Surrogate-model predictions

1. wurtzite aluminium nitride (space group P6_3mc), P_N–Sc_Al center: ML-HSE binding energy Eb (positive if bound) for P_N^+ + Sc_Al^0 → (P_N-Sc_Al)^+ 0.15 eV
2. monoclinic zirconium oxide (space group P2_1/c), Te_O–H_i center: ML-predicted HSE binding energy Eb (positive if bound) for Te_O^4+ + H_i^+ → (Te_O-H_i)^5+ -0.21 eV
3. cassiterite (tin(IV) oxide), Ba_Sn–Si_Sn center: estimated HSE (remark: shallow levels aren't counted) trap level Et − Ev (+/0) 0.61 eV
4. 3C-carborundum, Cl_C–Ta_Si center: ML-HSE (remark: shallow levels aren't counted) trap level Et − Ev (4+/3+) 0.62 eV
5. argutite (germanium oxide), Sb_Ge–Zn_Ge center: surrogate HSE (remark: shallow levels aren't counted) trap level Et − Ev (0/−) 0.89 eV
6. ZB gallium monoarsenide, In_Ga–N_i center: surrogate HSE (remark: shallow levels aren't counted) trap level Et − Ev (+/0) 0.29 eV
7. baddeleyite-type hafnium dioxide, Li_Hf–V_O center: ML-estimated HSE binding energy Eb (positive if bound) for Li_Hf^3- + V_O^2+ → (Li_Hf-V_O)^- 2.6 eV
8. zinc telluride (ZnTe) (space group F-43m), V_Zn–Cu_i center: surrogate HSE binding energy Eb (positive if bound) for V_Zn^0 + Cu_i^+ → (V_Zn-Cu_i)^+ 0.58 eV